These calculated values have been blurred a little, so none is exact

| formula | space group | case | functional | remark | defect-pair binding energy for F_O(+1) + v_N(+1) → F_O–v_N(+2) [eV] |
|---|---|---|---|---|---|
| Si2N2O | Cmc21 | F_O-V_N complex | approximate HSE06 | F_O–v_N can rearrange into a lower defect; v_N can rearrange into a lower defect | -0.41 |